# Approximate values from a learned model for known or invented materials (not first-principles results)

According to ML-HSE, Li<sub>2</sub>TiSe<sub>3</sub> [No. 148] has a cell volume per atom of 19 Å^3/atom. According to ML-r²SCAN, K<sub>2</sub>SnP<sub>4</sub>O<sub>12</sub> [No. 82] has a cell volume per atom of 15 Å^3/atom. According to ML-r²SCAN, MnPdS<sub>2</sub> [No. 131] has a cell volume per atom of 21 Å^3/atom. According to ML-r²SCAN, Mn3V2Mo4Ir12W5 [P4/nmm] has a cell volume per atom of 15 Å^3/atom. At the ML-r2SCAN+rVV10 level, Y2Se [R-3m] shows a cell volume per atom of 28 Å^3/atom. According to ML-r²SCAN, Y2Fe3NiBi4 [P-4m2] has a cell volume per atom of 22 Å^3/atom. According to ML-r²SCAN, Y6InSbRuPt2 [R3m] has a cell volume per atom of 25 Å^3/atom. According to ML-r²SCAN, YMgZnNi [No. 216] has a cell volume per atom of 18 Å^3/atom.